| Formula | Symmetry | Method | Estimated band-gap energy [eV] |
|---|---|---|---|
| Hf₃Ge | Pm3̄n | ML-r2SCAN | 0.00 |
| MgInGa₁₄ | P1̄ | ML-r2SCAN | 0.00 |
| CdSb₂ | Pna2₁ | ML-r2SCAN | 0.98 |
| CaZnSn₂N₄ | I4̄ | ML-r2SCAN | 0.80 |